compound; space group; system; theory; remark; result
GaAm3Cs6F19; Cm; calculated at 300 K; ML-r2SCAN; -; percentage of lattice thermal conductivity from wave-like tunnelling 37
Sr3GeO(010) contacted by YGa2(0001); -; -; ML-r2SCAN+rVV10 with HSE06 band edges; this method failed a lab check; Schottky barrier height for holes -0.1 eV
Ti3Al3V10Pt5; C2/m; -; ML-r2SCAN; -; elastic stiffness constant C44 101 GPa
MnCN2; P6_3/mmc; -; ML-r2SCAN; -; hole polaron binding energy 162 meV